crystal  functional  electron barrier [eV]
LiAlO₂ (100)/Pd (111) interface  ML-r²SCAN+rVV10 with HSE06 band edges  2.93
ThO₂ (110)/La (111) interface  ML-r²SCAN+rVV10 with HSE06 band edges  1.65
YVO₄ (100)/Ir (111) interface  ML-r²SCAN+rVV10 with HSE06 band edges  0.74
BaSO₄ (100)/Cu (111) interface  ML-r²SCAN+rVV10 with HSE06 band edges  3.33
Re(0001) on SnO2-ended BaSnO3(001) (cubic perovskite structure)  ML-r²SCAN+rVV10 with HSE06 band edges  -0.27
Ta₂O₅ (110)/Bi (0001) interface  ML-r²SCAN+rVV10 with HSE06 band edges  2.15
tetragonal zirconia-structured HfO₂ (101)/Pt₃Sn (111) interface  ML-r²SCAN+rVV10 with HSE06 band edges  2.87
LiF (110)/Cr (110) interface  ML-r²SCAN+rVV10 with HSE06 band edges  5.23
AgMg(110) on SiO2(101) (α-cristobalite structure)  ML-r²SCAN+rVV10 with HSE06 band edges  2.91
La(111) on CaSnO3(001) (orthorhombic perovskite structure)  ML-r²SCAN+rVV10 with HSE06 band edges  0.06
ZnTiO₃ (0001)/Ga (010) interface  ML-r²SCAN+rVV10 with HSE06 band edges  1.57
SrMoO₄ (112)/Ga (010) interface  ML-r²SCAN+rVV10 with HSE06 band edges  0.92
Ta₃N₅ (011)/W (110) interface  ML-r²SCAN+rVV10 with HSE06 band edges  0.26
corundum-structured Ga₂O₃ (0001)/Cu₃Au (111) interface  ML-r²SCAN+rVV10 with HSE06 band edges  1.96
Al(111) on Hf-ended SrHfO3(010) (orthorhombic perovskite structure)  ML-r²SCAN+rVV10 with HSE06 band edges  1.73
Ta₂O₅ (111)/Fe (110) interface  ML-r²SCAN+rVV10 with HSE06 band edges  0.91
Li₃PO₄ (010)/CuZn (110) interface  ML-r²SCAN+rVV10 with HSE06 band edges  4.50
ZnF₂ (110)/Co (0001) interface  ML-r²SCAN+rVV10 with HSE06 band edges  1.70
SnO₂ (110)/Sr (001) interface  ML-r²SCAN+rVV10 with HSE06 band edges  -0.70
LiTaO₃ (10−10)/Ir (111) interface  ML-r²SCAN+rVV10 with HSE06 band edges  1.98
Rh(001) on Zr-ended CaZrO3(010) (orthorhombic perovskite structure)  ML-r²SCAN+rVV10 with HSE06 band edges  2.73
KCl (001)/CuZn (110) interface  ML-r²SCAN+rVV10 with HSE06 band edges  3.38
Y₂Si₂O₇ (111)/Ga (010) interface  ML-r²SCAN+rVV10 with HSE06 band edges  2.40
LiCl (110)/Ni (111) interface  ML-r²SCAN+rVV10 with HSE06 band edges  3.70
Ir(001) on BaF2(111) (fluorite structure)  ML-r²SCAN+rVV10 with HSE06 band edges  4.16
Pb-terminated PbTiO₃ (100)/Cr (110) interface  ML-r²SCAN+rVV10 with HSE06 band edges  0.63
Cu(001) on Si-ended La2SiO5(010) (X1 oxyorthosilicate structure)  ML-r²SCAN+rVV10 with HSE06 band edges  2.15
NaF (001)/Ru (0001) interface  ML-r²SCAN+rVV10 with HSE06 band edges  4.35
LiYF₄ (101)/Zr (0001) interface  ML-r²SCAN+rVV10 with HSE06 band edges  3.09
La-terminated La₂SiO₅ (010)/Al₃Sc (111) interface  ML-r²SCAN+rVV10 with HSE06 band edges  1.82
β-gallia-structured Ga₂O₃ (010)/Cr (110) interface  ML-r²SCAN+rVV10 with HSE06 band edges  0.50
CdF₂ (110)/Cu (001) interface  ML-r²SCAN+rVV10 with HSE06 band edges  0.69